# Estimates from a network trained on simulations for possibly hypothetical materials (not simulated directly)

Task: estimate the ML-DFT (r2SCAN) result for MnCr2Co3O8 (P-1, #2) (remark: without LO-TO splitting).
Answer: top zone-centre optical mode 661 cm-1

Q: What does ML-DFT (r2SCAN) give for RhSnS (P2_1/c, #14) (remark: without LO-TO splitting)?
A: The top zone-centre optical mode is 378 cm-1.

Task: estimate the ML-DFT (r2SCAN) result for CsHBrN (C2/c, #15) (remark: without LO-TO splitting).
Answer: top zone-centre optical mode 3327 cm-1

Task: estimate the ML-DFT (r2SCAN) result for PrTaO4 (P2_1/c, #14) (remark: without LO-TO splitting).
Answer: top zone-centre optical mode 861 cm-1

Q: What does ML-DFT (r2SCAN) give for KInSe2 (Fdd2, #43) (remark: without LO-TO splitting)?
A: The top zone-centre optical mode is 233 cm-1.

Q: What does ML-r2SCAN+U give for AgGa3(SO4)2(OLi)6 (P1, #1) (remark: without LO-TO splitting)?
A: The top zone-centre optical mode is 1145 cm-1.

Task: estimate the ML-DFT (r2SCAN) result for Zr2Ag2Al (P3m1, #156) (remark: without LO-TO splitting).
Answer: top zone-centre optical mode 282 cm-1

Task: estimate the ML-r2SCAN+U result for NiPtF6 (Fm-3m) (remark: without LO-TO splitting).
Answer: top zone-centre optical mode 639 cm-1

Task: estimate the ML-r2SCAN+rVV10 result for Ti3MoSe2S6 (P3m1, #156) (remark: without LO-TO splitting).
Answer: top zone-centre optical mode 413 cm-1

Q: What does ML-DFT (r2SCAN) give for C4Ni2O (Fd-3m, #227) (remark: without LO-TO splitting)?
A: The top zone-centre optical mode is 1437 cm-1.

Q: What does ML-r2SCAN+rVV10 give for Ge2ClF3 (P212121) (remark: without LO-TO splitting)?
A: The top zone-centre optical mode is 553 cm-1.

Q: What does ML-DFT (r2SCAN) give for Pt2HfSb (P6_3/mmc, #194) (remark: without LO-TO splitting)?
A: The top zone-centre optical mode is 176 cm-1.